Machine-learning estimates, not calculations

Compound  Theory  Work of separation [J/m²]
YNbO4 (010) with a MgGeAs2 (100) overlayer  surrogate r2SCAN+rVV10  0.58
Fm-3m YSe(100) on P-3m1 PtTe2(0001)  surrogate r2SCAN+rVV10  0.97